monoclinic CaGeSiO₅ (#15), Al-on-Ge substitution (Al(Ge)), in the growth environment that most promotes this defect
functional: ML-r2SCAN with HSE06 band edges
remark: further charges may be stable
formation energy (EF = Eg/2): 0.1 eV

monoclinic Na₂CrO₄·4H₂O (#14), Mn-on-Na substitution (Mn(Na)), in the growth environment that most promotes this defect
functional: ML-r2SCAN with HSE06 band edges
remark: further charges may be stable
formation energy (EF = Eg/2): 1.1 eV

orthorhombic Cu₃PSe₂S₂ (#31), Ge-on-P substitution (Ge(P))
functional: an ML model of the study of a defect (r2SCAN, against HSE06's band edges)
remark: further charges may be stable
mid-gap defect formation energy in the most favourable chemical-potential limit: -0.1 eV

triclinic ordered Sb₂Se₂.₂₅S₀.₇₅ (#2), interstitial H (Hᵢ)
functional: an ML model of the study of a defect (r2SCAN+rVV10, against HSE06's band edges)
remark: further charges may be stable
mid-gap defect formation energy in the most favourable chemical-potential limit: 0.9 eV